A fitted model's guesses for real and hypothetical materials.

According to ML-HSE06, Mn14VFe3Hg7Se25 (Cc) has an estimated band gap of 1.20 eV.

At the ML-r2SCAN level, amorphous cobalt-boron-phosphorus (71 at.% Co, 24 at.% B and 5 at.% P) (remark: a learned potential made the glass) shows a density of 8.06 g/cm³.

At the ML-HSE06 level, the (001) surface of Ba2GeO4 (Pnma) (from the bulk band edges) shows an ionization energy of 5.28 eV.

According to ML-r²SCAN+rVV10 with HSE06 band edges, α-GaGeTe(0001) with a B2 YAg(100) overlayer (remark: this method failed a lab check) has an electron barrier of 0.73 eV.

According to ML-r2SCAN, CuIr2O5 (P6_3/mmc) has an estimated band gap of 0.00 eV.

At the ML-HSE06 level, RaSrB12O8N8 (C2) shows an energy of formation of -2.01 eV/atom.

According to ML-r²SCAN+rVV10 with HSE06 band edges, hexagonal gallium nitride (11-20) with an orthorhombic cobalt monoboride (001) overlayer (remark: this method failed a lab check) has an electron barrier of 1.06 eV.

At the ML-r2SCAN level, LaNi2P2 (I4/mmm) shows an energy of formation of -1.07 eV/atom.